monoclinic Ca2Ge2Mo2O12PuTi in P21/c, no. 14 | ML-r²SCAN+U and HSE06 | static εr 20.5
(010)-oriented monoclinic barium metasilicate surface in P21/c, no. 14 | ML-DFT (r2SCAN) | VBM depth below vacuum 5.23 eV
IrTe2/InGaAs2(001) contact | ML-DFT (r2SCAN) | interface energy per unit area 0.68 J m-2
rhombohedral K4Pu3Se8Sn in R-3m, no. 166 | ML-r²SCAN+rVV10 | estimated VBM–CBM gap 0.00 eV
ZnAl2Se4(100) [I-4] covered by DyCl3(001) [Cmcm] | ML-r²SCAN+rVV10 with HSE06 band edges (remark: 4f levels left out) | valence band step from ZnAl2Se4 to DyCl3 -1.33 eV
orthorhombic CdGa2N4Si in Pmn21, no. 31, temperature: 300 | ML-r²SCAN+rVV10 | directionally averaged lattice thermal conductivity κl at 300 K for a monoisotopic composition (Peierls–Boltzmann equation, r2SCAN) 44 W/m·K
a-HfO2 covered by Pd3Ti | ML-DFT (r2SCAN) (remark: a learned potential made the glass; this method failed a lab check) | effective work function 4.25 eV
LaCoPdSb2 in P4/nmm | ML-hybrid DFT (HSE06) | estimated VBM–CBM gap 0.00 eV